Estimates for ideal, clean interfaces

With surrogate r2SCAN+rVV10, we obtain for LaNi2(110)/RbHoO2(10-14) (remark: this method failed a lab check: work of separation) an interface separation energy of 1.3 J/m².
With surrogate r2SCAN+rVV10, we obtain for lanthanum hexaboride (111)/sodium nitrate (0001) (remark: this method failed a lab check: work of separation) an interface separation energy of 0.5 J/m².
With surrogate r2SCAN+rVV10, we obtain for lead metaantimonate (10-11)/rhombohedral indium monoselenide (0001) an interface separation energy of 0.3 J/m².
With surrogate r2SCAN+rVV10, we obtain for Fm-3m CoSi2(111) on Pmn21 Cu3PSe4(010) (remark: this method failed a lab check: work of separation) an interface separation energy of 1.4 J/m².
Calculations on SrCuAs(10-12)/La2Pd2O5(100) with surrogate r2SCAN+rVV10 yield an interface separation energy of 1.2 J/m².
Calculations on cubic tantalum nitride (100)/dititanium nitride (110) with surrogate r2SCAN+rVV10 yield an interface separation energy of 3.9 J/m².
Calculations on diplatinum silicide (100)/BaCu2O2(001) with surrogate r2SCAN+rVV10 (remark: this method failed a lab check: work of separation) yield an interface separation energy of 1.4 J/m².
With surrogate r2SCAN+rVV10, we obtain for Fm-3m DyH2(111) on P-3m1 PtTe2(0001) an interface separation energy of 1.1 J/m².
Calculations on titanium digermanide (001)/barium orthovanadate (0001) with surrogate r2SCAN+rVV10 (remark: this method failed a lab check: work of separation) yield an interface separation energy of 0.5 J/m².
With surrogate r2SCAN+rVV10, we obtain for Mo5Ge3(110)/indium monotelluride (110) an interface separation energy of 2.1 J/m².
Calculations on Zr2InN(0001)/RbYS2(10-14) with surrogate r2SCAN+rVV10 (remark: this method failed a lab check: work of separation) yield an interface separation energy of 1.2 J/m².
Calculations on NaHoS2(0001)/copper indium sulfide (101) with surrogate r2SCAN+rVV10 yield an interface separation energy of 0.4 J/m².